{"formula": "Au6Pd5Lu", "sg": "Immm, orthorhombic", "xc": "ML-r2SCAN", "estimated electronic band gap [eV]": 0.00}
{"formula": "La2Co3Ag3Sn4", "sg": "Pmc21", "xc": "ML-r²SCAN+rVV10", "estimated electronic band gap [eV]": 0.00}